According to ML-r2SCAN+rVV10, Ge/Mn site exchange in GeMn2O4 (space group P-42m) (charge: 0) has a defect formation energy E_form of a closely spaced antisite pair of 1.98 eV.